| Crystal | Space group | Theory | Electron effective mass [m_e] |
|---|---|---|---|
| Tl6VCl8 | Fm-3m | ML-r2SCAN+U+rVV10 | 0.4 |